Neural-network predictions for known or invented materials (not calculations)

[ML-r2SCAN] amorphous SiO2/HfO2 gate stack with 75% Ga–25% Na oxide dipole layer (remark: a learned potential made the glass; this method failed a lab check; the HfO2 is largely crystalline): Vth shift = -0.48 V
[ML-r2SCAN+U] Sn2MnMgO6 in P1: formation enthalpy = -2.2 eV per atom
[ML-r2SCAN+rVV10] SbB2O3F3 in P2_1 (remark: without LO-TO splitting): ω_max(Γ) = 1347 cm^-1
[ML-r2SCAN with hybrid band edges] a-Al0.8Sr0.2O1.02N0.25/InAlAs2 heterojunction (remark: a learned potential made the glass; this method failed a lab check): conduction band offset (barrier for electrons) = 1.7 eV
[ML-r2SCAN] (10-11) ScLi3S3 surface in R-3: ionization energy = 5.3 eV
[ML-r2SCAN] (102) V5Fe4 surface in P4/mmm: work function Φ = 4.1 eV
[ML-r2SCAN with HSE06 band edges] ZrMo2 on Si(111) (remark: this method failed a lab check): n-type barrier height = 0.3 eV
[ML-r2SCAN+rVV10] amorphous Zr43Mg29Ca19B9 oxide (remark: a learned potential made the glass): density = 4.2 g/cm3
[ML-r2SCAN] PrZr4Ru5 in P4/mmm, (110) surface: work function Φ = 3.9 eV
[ML-r2SCAN+rVV10] Ti12Sr7N6O12 in R-3m: shear modulus G = 103 GPa
[ML-PBEsol] Cu4Sr3Sb4 in Immm: shear modulus G = 35 GPa
[ML-r2SCAN with HSE06 band edges] AlGaN2(10-10) contacted by LaPt2 (remark: this method failed a lab check): n-type barrier height = 2.4 eV
[ML-r2SCAN+rVV10 with HSE06 band edges] lead(111) on a disilicon dinitride oxide (010) substrate: n-type barrier height = 4.3 eV
[ML-r2SCAN+U] MoInMgF6 in P312, T/K = 300: κL (isotopically pure) = 1.1 W m-1 K-1
[ML-r2SCAN] Re2ScB4 in Immm: Drude plasma frequency = 4.1 eV
[ML-r2SCAN+rVV10] F-43m ScNiSb(100) on P63/mmc GaS(0001) (remark: this method failed a lab check): work of separation per unit area = 0.6 J/m2